The numbers that follow are not calculations or measurements: all are machine-learned estimates of what the specified method would give. Some random noise has been added.

The short answer is that the surrogate HSE binding energy (positive if they attract) (between neutral defects) for a cobalt–vacancy defect pair (Co_i–V_Ga) in CuAu-I ordered In0.5Ga0.5As (P-4m2, compositionally ordered alloy) is about 3.2 eV.
We consider a complex of fluorine substituting for tellurium and boron substituting for cadmium in cadmium telluride, for which the surrogate HSE complex binding energy (neutral defects, positive = bound) is about 0.23 eV.
Turning to Sr on the Si site paired with a Ta interstitial defect in β-silicon nitride, the surrogate HSE E_bind for neutral pair from neutral constituents (> 0 is attractive) amounts to about 9.7 eV.
The surrogate HSE value of the pair binding energy for the nearest-neighbour pair of Bi on the Mo sublattice and H occupying one Mo site in 1L-MoTe2 (remark: all defects neutral) is 1.4 eV.
The surrogate HSE data give the pair binding energy (energy of the isolated neutral defects minus that of the neutral pair) for an adsorbed Ni atom with one F atom in place of a host Se atom as its nearest neighbour in 1L-MoSe2 as about 1.13 eV.
